Estimated by a model fitted to DFT

{"formula": "YIr2(110) grown on RbLaSe2(10-14)", "xc": "ML-predicted r2SCAN+rVV10", "remark": "this method failed a lab check: work of separation", "work of separation [J/m²]": 1.55}